At the ML-r²SCAN level, a-Ta2O5–Ga2O3–GeO2 (39.3 mol% Ta2O5, 24.6 mol% Ga2O3, 36.1 mol% GeO2) (remark: a learned potential made the glass) shows a static dielectric constant ε_0 of 12.3.